LaAsO4 in I41/amd by ML-r2SCAN → vibrational free energy at 298 K 38 meV/atom